Li4Mn3O8 (lithium manganese oxide) (C2/m)
functional: ML-DFT (r2SCAN)
shear modulus: 75 GPa

Ga2Cu8Sn (Immm)
functional: ML-hybrid DFT (HSE06)
estimated band gap: 0.0 eV

Sc3VO7 (Amm2)
functional: ML-hybrid DFT (HSE06)
estimated band gap: 3.5 eV

PdSnS (palladium tin sulfide) (P2_13)
functional: ML-DFT (r2SCAN)
electronic permittivity: 27

CaZrS3 (calcium zirconium sulfide) (R-3)
functional: ML-DFT (r2SCAN)
static dielectric constant: 18

Sr2ZnTi3O9 (strontium zinc titanium oxide) (Pnma)
functional: ML-DFT (r2SCAN)
estimated band gap: 2.6 eV

Mg2Si3O8 (P-62m)
functional: ML-r²SCAN+U
estimated band gap: 5.0 eV

Al0.375Ga0.625As0.625P0.375/In0.5625Al0.0625Ga0.375P grown on AlAs0.5625P0.4375(001)
functional: ML-HSE06 + SOC
remark: this method failed a lab check
electron barrier from the first layer into the second: -0.1 eV

Ba5Au intermetallic (Cmmm)
functional: ML-DFT (r2SCAN)
estimated band gap: 0.0 eV

In2PdSi (indium palladium silicide) (Aem2)
functional: ML-DFT (r2SCAN)
shear modulus: 26 GPa

Td-WTe2/ML PtSe2 junction
functional: ML-r²SCAN+rVV10 with HSE06 band edges
remark: this method failed a lab check
electron barrier: 0.7 eV

SrLaMoTcO6 (Pc), Mo migration by the vacancy mechanism, charge: 2, path: the easiest
functional: ML-r²SCAN+U on a learned potential's paths
migration barrier: 2.6 eV

PbLa2Nb2O9 (lead lanthanum niobium oxide) (I4/mmm)
functional: ML-DFT (r2SCAN)
mean electron effective mass: 0.7 electron masses

RbNbO3 (rubidium niobium oxide) (Cm)
functional: ML-DFT (r2SCAN)
electronic permittivity by r2SCAN: 4.2

Co3Ag intermetallic (Amm2)
functional: ML-DFT (r2SCAN)
bulk modulus: 161 GPa

Na6Ag3Po6As6Au2(311) surface (Cm)
functional: ML-BEEF-vdW, on RPBE's structures
adsorption energy of C by BEEF-vdW: 4.1 eV

Al6In3B2As11 (F-43m)
functional: ML-r²SCANh
remark: without LO-TO splitting
highest zone-center phonon frequency: 550 cm⁻¹

amorphous Sn42Zn32Ga26 oxide
functional: ML-r²SCAN+rVV10
remark: a learned potential made the glass
formation energy: -1.8 eV/atom

Pr2HfS5 (praseodymium hafnium sulfide) (Pnma), V_Pr defect
functional: ML-r²SCAN+rVV10 with HSE06 band edges
remark: further charges may be stable; 4f levels left out
transition level above valence band (0/-1): 0.5 eV

tetragonal W2B(101) on a cubic SiGe(110) substrate
functional: ML-r²SCAN+rVV10 with HSE06 band edges
remark: this method failed a lab check
electron barrier: 0.7 eV

Ti(SO3)2 (R3)
functional: ML-r²SCAN+rVV10
hole mass: 2.5 m_e

melt-quenched amorphous Co29Fe20Hf44Zr7
functional: ML-DFT (r2SCAN)
remark: a learned potential made the glass
formation energy: -0.1 eV/atom

Hf4SiGa2 (Cmcm)
functional: ML-DFT (r2SCAN)
estimated band gap: 0.0 eV

La7Po8 (Fm-3m), neutral Po vacancy, Po-rich
functional: ML-DFT (r2SCAN)
formation energy: 3.8 eV

amorphous Ir49Sn33Y18 oxide
functional: ML-r²SCAN+rVV10
remark: a learned potential made the glass
formation energy: -2.0 eV/atom

Ta2O5(111) (B-type pentoxide type)/Li(110) interface
functional: ML-r²SCAN+rVV10 with HSE06 band edges
electron barrier: 0.4 eV

Au (Fd-3m), dilute Te impurity
functional: ML-DFT (r2SCAN)
heat of solution from its element: 0.9 eV

LuWO5 (lutetium tungsten oxide) (P1)
functional: ML-r²SCAN+U
mean electron effective mass: 5 electron masses

I4/mmm Ca4P2O(001) on Pna21 BeSiN2(010)
functional: ML-r²SCAN+rVV10
remark: this method failed a lab check
work of separation: 1.3 J/m²

Ca8ZnBi5 intermetallic (I-4)
functional: ML-r²SCAN+rVV10
plasma frequency: 1.3 eV

Tc3Mo/a-SiO2 stack
functional: ML-DFT (r2SCAN)
remark: a learned potential made the glass; this method failed a lab check
effective work function: 4.1 eV

Hg0.6875Cd0.3125S0.8125Se0.1875/MgSeTe (Te content 6.25%) grown on InP(001)
functional: ML-HSE06 + SOC
remark: this method failed a lab check
electron barrier from the first layer into the second: 1.7 eV